Calculated results with some random noise added

A substitutional F impurity at the O site neighboring a native O interstitial in hexagonal La2O3 was studied in approximate HSE06 (remark: F_O–O_i(-1) has rearranged away from the named sites), where its pairing energy ((F(O)-O(i)) (q = -1) from F(O) (q = +1) + O(i) (q = -2), isolated defects minus complex) equals 1.24 eV.